Compound & Symmetry & Theory & Smallest principal plasma frequency [eV] \\
\hline
tetragonal AuPd4Sr2Sb3 & P-4m2 & ML-DFT (r2SCAN) & 3.25 \\